Estimated by a model fitted to DFT

At the surrogate r2SCAN+rVV10 level, RhTe(10-11) [P6_3/mmc] covered by Ti(10-11) [P6_3/mmc] shows a work of separation of 4.08 J/m².
At the surrogate r2SCAN+rVV10 level, Immm LiC(011) on Fd-3m ZnAl2S4(100) shows a work of separation of 0.42 J/m².
At the surrogate r2SCAN+rVV10 level, Pm-3m CsAu(110) on P-3m1 MgI2(0001) shows a work of separation of 0.25 J/m².
At the surrogate r2SCAN+rVV10 level, CuAl(11-2) [C2/m] covered by LaSe(100) [Fm-3m] shows a work of separation of 1.47 J/m².
According to surrogate r2SCAN+rVV10, C(111) [Fd-3m] covered by BaNb4O6(001) [P4/mmm] (remark: this method failed a lab check: work of separation) has a work of separation of 3.12 J/m².
According to surrogate r2SCAN+rVV10, GdScO3(001) [Pnma] covered by NiFe2O4(100) [Imma] [spinel (110)] has a work of separation of 3.11 J/m².
At the surrogate r2SCAN+rVV10 level, Bi2O2Te(112) [I4/mmm] covered by In(110) [I4/mmm] (remark: this method failed a lab check: work of separation) shows a work of separation of 0.81 J/m².
At the surrogate r2SCAN+rVV10 level, Pnma PtSi(100) on Pm-3m VTc(110) shows a work of separation of 3.97 J/m².
At the surrogate r2SCAN+rVV10 level, YbPd(110) [Pm-3m] covered by Ni3B(010) [Pnma] shows a work of separation of 3.04 J/m².
At the surrogate r2SCAN+rVV10 level, Ba2CaWO6(110) [I4/m] covered by Ge(100) [Fd-3m] shows a work of separation of 1.34 J/m².
According to surrogate r2SCAN+rVV10, SiO2(10-10) [P3_221] covered by TiIr3(111) [Pm-3m] (remark: this method failed a lab check: work of separation) has a work of separation of 3.07 J/m².
According to surrogate r2SCAN+rVV10, BiOI(001) [P4/nmm] covered by KNdTe2(0001) [R-3m] has a work of separation of 0.29 J/m².
According to surrogate r2SCAN+rVV10, the Pd(111)–Pd-terminated PdCoO2(0001) interface (remark: this method has passed no lab check, and failed one on pairs that react) has a work of separation of 4.03 J/m².
At the surrogate r2SCAN+rVV10 level, Pnma YScO3(001) on F-43m BP(110) shows a work of separation of 2.08 J/m².
According to surrogate r2SCAN+rVV10, BaSnO3(110) [Pm-3m] covered by Ti3AlC(110) [Pm-3m] (remark: this method failed a lab check: work of separation) has a work of separation of 3.9 J/m².
At the surrogate r2SCAN+rVV10 level, the Au(111)–YSi(111) interface (remark: this method has passed no lab check, and failed one on pairs that react) shows a work of separation of 2.24 J/m².
At the surrogate r2SCAN+rVV10 level, Pt3Te4(0001) [R-3m] covered by TiSi2(001) [Fddd] shows a work of separation of 1.13 J/m².
At the surrogate r2SCAN+rVV10 level, SrS(100) [Fm-3m] covered by MgB4(001) [Pnma] shows a work of separation of 0.91 J/m².
At the surrogate r2SCAN+rVV10 level, the La(001)–Sr2TiO4(001) interface (remark: this method failed a lab check: a work of adhesion's change between two substrates) shows a work of separation of 1.17 J/m².
According to surrogate r2SCAN+rVV10, HfTe3(001) [P2_1/m] covered by BaNb7O9(001) [P4/mmm] has a work of separation of 1.02 J/m².
At the surrogate r2SCAN+rVV10 level, LiZn(110) [Fd-3m] covered by W5Si3(110) [I4/mcm] shows a work of separation of 2.81 J/m².
At the surrogate r2SCAN+rVV10 level, Mo(110) [Im-3m] covered by Zr(10-10) [P6_3/mmc] shows a work of separation of 4.61 J/m².
According to surrogate r2SCAN+rVV10, Cu(111) [Fm-3m] covered by Os(10-11) [P6_3/mmc] has a work of separation of 4.29 J/m².
According to surrogate r2SCAN+rVV10, LaRh2(111) [Fd-3m] covered by Ni3Si(111) [Pm-3m] has a work of separation of 2.93 J/m².